# ML estimates (not calculations)

When Hf(0001) on TiO2-ended BaTiO3(001) (cubic perovskite structure) is calculated with ML-r2SCAN+rVV10 (remark: this method failed a lab check), the separation work is 3.3 J/m^2. We ran ML-r2SCAN+rVV10 on the LaAlO3 (10−10)/Bi (0001) interface (remark: this method failed a lab check) and found that its separation work is 0.3 J/m^2. When the Ca-ended CaTiO3 (010)/CuPd (110) interface is calculated with ML-r2SCAN+rVV10 (remark: this method failed a lab check), the separation work is 1.1 J/m^2. We ran ML-r2SCAN+rVV10 on the KCl (001)/Rh (111) interface (remark: this method failed a lab check) and found that its separation work is 0.5 J/m^2. When the VB (111)/CuAu (101) interface is calculated with ML-r2SCAN+rVV10 (remark: this method failed a lab check), the separation work is 3.2 J/m^2. When the BaO (001)/CuZn (110) interface is calculated with ML-r2SCAN+rVV10 (remark: this method failed a lab check), the separation work is 0.8 J/m^2. We ran ML-r2SCAN+rVV10 on the Ta2O5 (110)/Ca (111) interface (remark: this method failed a lab check) and found that its separation work is 2.1 J/m^2. When the Sn-ended CaSnO3 (010)/W (110) interface is calculated with ML-r2SCAN+rVV10 (remark: this method failed a lab check), the separation work is 3.2 J/m^2. When the MgWO4 (010)/Ta (110) interface is calculated with ML-r2SCAN+rVV10 (remark: this method failed a lab check), the separation work is 1.6 J/m^2. We ran ML-r2SCAN+rVV10 on the HfC (001)/Cu (001) interface (remark: this method failed a lab check) and found that its separation work is 2.5 J/m^2. When the CdF2 (111)/Os (0001) interface is calculated with ML-r2SCAN+rVV10 (remark: this method failed a lab check), the separation work is 1.0 J/m^2. We ran ML-r2SCAN+rVV10 on the Li3PO4 (110)/Rh (001) interface (remark: this method failed a lab check) and found that its separation work is 0.7 J/m^2. We ran ML-r2SCAN+rVV10 on the CoSi2 (110)/Ca (111) interface (remark: this method failed a lab check) and found that its separation work is 2.7 J/m^2. We ran ML-r2SCAN+rVV10 on W(110) on V2C(111) (ζ-Fe2N structure) (remark: this method failed a lab check) and found that its separation work is 4.7 J/m^2. When the NbN (001)/Li (110) interface is calculated with ML-r2SCAN+rVV10 (remark: this method failed a lab check), the separation work is 1.7 J/m^2. We ran ML-r2SCAN+rVV10 on the NbSi2 (0001)/Zn (0001) interface (remark: this method failed a lab check) and found that its separation work is 2.3 J/m^2. When the CaO (001)/V (110) interface is calculated with ML-r2SCAN+rVV10 (remark: this method failed a lab check), the separation work is 1.2 J/m^2. When the Ta2C (0001)/Rh (111) interface is calculated with ML-r2SCAN+rVV10 (remark: this method failed a lab check), the separation work is 6.3 J/m^2. We ran ML-r2SCAN+rVV10 on Fe(110) on NaTaO3(010) (orthorhombic perovskite structure) (remark: this method failed a lab check) and found that its separation work is 0.8 J/m^2. When Cu(001) on ZnAl2O4(001) (spinel structure) is calculated with ML-r2SCAN+rVV10 (remark: this method failed a lab check), the separation work is 1.0 J/m^2. We ran ML-r2SCAN+rVV10 on the KCl (110)/NiAl (110) interface (remark: this method failed a lab check) and found that its separation work is 0.3 J/m^2. We ran ML-r2SCAN+rVV10 on the LiYF4 (101)/Mo (110) interface (remark: this method failed a lab check) and found that its separation work is 0.6 J/m^2. We ran ML-r2SCAN+rVV10 on Ru(0001) on WSi-ended W5Si3(110) (W5Si3 structure) (remark: this method failed a lab check) and found that its separation work is 5.3 J/m^2. When the Sn-ended SrSnO3 (010)/Ag (111) interface is calculated with ML-r2SCAN+rVV10 (remark: this method failed a lab check), the separation work is 1.2 J/m^2. We ran ML-r2SCAN+rVV10 on the N-ended ε-TaN-structured TaN (11−21)/Be (0001) interface (remark: this method failed a lab check) and found that its separation work is 2.6 J/m^2. We ran ML-r2SCAN+rVV10 on the W2B (101)/Ni (001) interface (remark: this method failed a lab check) and found that its separation work is 5.2 J/m^2. When the Hf-ended SrHfO3 (010)/Rh (001) interface is calculated with ML-r2SCAN+rVV10 (remark: this method failed a lab check), the separation work is 1.8 J/m^2. We ran ML-r2SCAN+rVV10 on the Y2SiO5 (001)/Pd (001) interface (remark: this method failed a lab check) and found that its separation work is 1.2 J/m^2. When the MgF2 (101)/Ag (001) interface is calculated with ML-r2SCAN+rVV10 (remark: this method failed a lab check), the separation work is 0.5 J/m^2. When the HfGeO4 (112)/Rh (111) interface is calculated with ML-r2SCAN+rVV10 (remark: this method failed a lab check), the separation work is 1.9 J/m^2. We ran ML-r2SCAN+rVV10 on Y(0001) on MoB(112) (α-MoB structure) (remark: this method failed a lab check) and found that its separation work is 3.6 J/m^2. We ran ML-r2SCAN+rVV10 on the ReB2 (11−20)/Ga (010) interface (remark: this method failed a lab check) and found that its separation work is 3.3 J/m^2.